Learned estimates of DFT results for real and hypothetical materials (not first-principles results)

With ML-r2SCAN+rVV10, we obtain for Ba3Sr3FeF15 (space group R3m) a predicted band gap of 2.6 eV.
Calculations on 1L-h-BN contacted by Ti(0001) with ML-r2SCAN+rVV10 yield an unrelaxed interfacial cleavage energy of 1.8 J m⁻².
Calculations on the (010) face of monoclinic Au2Mn2Sb3 (space group C2/m) with ML-r2SCAN+rVV10 yield a surface formation energy of 0.8 J m⁻².
With ML-r2SCAN, we obtain for the (410) face of orthorhombic YSn (space group Pnma) a work function Φ of 3.8 eV.
Calculations on a PbHfO3/BiGaO3 heterostructure (substrate: SrTiO3(001)) with an ML model of a dielectric-dependent hybrid with spin–orbit coupling (remark: this method failed a lab check) yield a barrier height for holes going from the first layer to the second layer of 0.0 eV.
Calculations on the (001) face of monoclinic LaGd3Y3ScO12 (space group C2) (from the bulk band edges) with ML-HSE06 yield an ionization potential of 5.3 eV.
Calculations on monoclinic Mn2Nb3Zn4N4 (space group P2/m) with ML-r2SCAN yield an enthalpy of formation of -0.7 eV per atom.
With ML-r2SCAN+rVV10, we obtain for KCs2NpBr8 (space group P2/m) a predicted band gap of 0.5 eV.
Calculations on the (103) surface of YNi2P2 (space group I4/mmm) with an ML model of the study of adsorption in HSE06+D4 (starting from r2SCAN's structures) yield a CO adsorption energy (HSE06+D4) of -1.3 eV.
With ML-r2SCAN, we obtain for GaIn2S4 (space group Fd-3m) a G-modulus of 19 GPa.
With ML-r2SCAN, quasi-harmonic to first order, we obtain for tetragonal magnesium carbodiimide (MgCN2) (space group I-42d) a mean linear thermal expansion coefficient at 300 K from r2SCAN of 3 ppm/°C.
Calculations on the (101) surface of ZrAlAu2 (space group P4/nmm) with ML-r2SCAN yield a work function Φ of 4.4 eV.
With ML-r2SCAN+rVV10, we obtain for CaO(001) covered by Cr(110) (remark: this method failed a lab check) an interfacial work of separation of 1.1 J m⁻².
Calculations on tetragonal Ga4FePdO8 (space group I41/amd) with ML-r2SCAN+U yield an average electron effective mass of 1.0 m_0.
Calculations on Al0.69Ba0.18Ta0.1Zr0.03O1.525 glass with ML-r2SCAN+rVV10 (remark: a learned potential made the glass) yield a mass per unit volume of 4.3 g/cm3.
With ML-r2SCAN with HSE06 band edges, we obtain for the SiGe(110)/Ta3B4 interface (remark: this method failed a lab check) an n-type Schottky barrier of 0.6 eV.
Calculations on monoclinic Sm12BrCl3O16 (space group C2) with ML-r2SCAN yield a G-modulus of 33 GPa.
With ML-r2SCAN, we obtain for tetragonal HoPt5Pd6 (space group P4/mmm) (remark: 4f levels left out) a predicted band gap of 0.0 eV.
Calculations on CuAlS2(101) [I-42d] grown on CuAl2(110) [I4/mcm] with ML-r2SCAN+rVV10 (remark: this method failed a lab check) yield an interfacial work of separation of 1.2 J m⁻².
Calculations on the (01-12) surface of BiAlSe2 (space group R-3m) with ML-r2SCAN+rVV10 yield a work function Φ of 4.8 eV.
Calculations on La8Zn7CdBi7AuO32 (space group R3m) with ML-r2SCAN (remark: without LO-TO splitting) yield a highest phonon wavenumber at q = 0 (without LO–TO splitting) of 648 1/cm.
Calculations on tetragonal Rh2WSn (space group I4mm) with ML-r2SCAN yield an enthalpy of formation of -0.2 eV per atom.
With ML-r2SCAN+rVV10, we obtain for YVO4(100) covered by Cu3Au(111) (remark: this method failed a lab check) an interfacial work of separation of 0.7 J m⁻².
Calculations on CuAu(101) on Sc2O3(110) (bixbyite structure) with ML-r2SCAN+rVV10 (remark: this method failed a lab check) yield an interfacial work of separation of 1.0 J m⁻².